Rough figures, taken from calculations and perturbed at random.

In the approximate r2SCAN+rVV10 with HSE06 band edges description of a LaRu2(100)/Ba2HfS4(001) stack (remark: this method failed a lab check: a barrier's change between two metals on one substrate), the hole Schottky barrier is 1.96 eV.
Q: What is the approximate r2SCAN+rVV10 with HSE06 band edges hole Schottky barrier for a thorium monotelluride (111)/indium monoselenide (0001) (P-6m2) stack (remark: this method failed a lab check: a barrier's change between two metals on one substrate)? A: 0.8 eV.
For a system consisting of C on N's site next to Zn on Al's site in wurtzite AlN (P63mc), the approximate r2SCAN Eb (positive if bound) for C_N (q = -1) + Zn_Al (q = -1) → (C_N-Zn_Al) (q = -2) is about -1.15 eV.
For reference, the approximate HSE06 Eb (positive if bound) for neutral pair from neutral constituents for the (Al_Ti–Y_Ti) defect complex in anatase (titanium dioxide) is 1.00 eV.
Note on the (F_O–Ge_In) defect complex in c-indium oxide: Eb (positive if bound) for F_O (q = +1) + Ge_In (q = +1) → (F_O-Ge_In) (q = +2) with approximate r2SCAN is about -0.8 eV.
What does approximate r2SCAN give for the energy of segregation to the interface from within GaN of Mg in place of Ga or In at the interface of In0.25Ga0.75N on GaN(0001) (2.85×10¹⁴ per cm²)? about 0.0 eV.
As for a β-Al1.25In0.25Ga0.5O3/β-(Al0.25Ga0.75)2O3 heterostructure (substrate: β-Ga2O3(010)), the barrier height for electrons going from β-Al1.25In0.25Ga0.5O3 to β-Al0.5Ga1.5O3 with approximate dielectric-dependent hybrid + spin-orbit coupling comes out at -0.22 eV.
Approximate r2SCAN+rVV10 with HSE06 band edges barrier height for holes going from ZrSe2 to ZrSSe for ZrSSe on ZrSe2 (remark: this method failed a lab check: barrier for holes): about 0.8 eV.
